Q: What does ML-DFT-r2SCAN give for monoclinic SrAg₂IrF₈ in P2/m, no. 10?
A: The elastic constant (C66) is 20 GPa.

Task: estimate the ML-r2SCAN+rVV10 result for tetragonal AgAuGa₂Se₄ in I4/m, no. 87.
Answer: elastic constant (C66) 19 GPa

Task: estimate the ML-DFT-r2SCAN result for monoclinic CuVSiP₃ in Cm, no. 8.
Answer: elastic constant (C66) 70 GPa

Q: What does ML-DFT-r2SCAN give for tetragonal Y₅GaS₄ in P4mm, no. 99?
A: The elastic constant (C66) is 75 GPa.

Task: estimate the ML-r2SCAN+rVV10 result for triclinic MgPbF₄ in P1, no. 1.
Answer: elastic constant (C66) 33 GPa

Q: What does ML-DFT-r2SCAN give for YNi3Ge7Ru2C in P4mm?
A: The elastic constant (C66) is 78 GPa.

Task: estimate the ML-DFT-r2SCAN result for tetragonal Ni₃Mn₂Al in P4/mmm, no. 123.
Answer: elastic constant (C66) 111 GPa

Task: estimate the ML-DFT-r2SCAN result for Pd2FeAl3 in P4/mmm.
Answer: elastic constant (C66) 105 GPa